# Neural-network predictions for real and hypothetical materials (not first-principles results)

Calculations on amorphous Mg0.73W0.16Zn0.11O1.32 with ML-DFT-r2SCAN (remark: a learned potential made the glass) yield a DC dielectric constant of 12.1.